Predictions of a model fitted to DFT for real and hypothetical materials (not calculations):

Crystal, Space group, Method, Workfunction [eV]
TiPd6Te(001) slab, "P4/mmm, #123", ML-DFT-r2SCAN, 4.70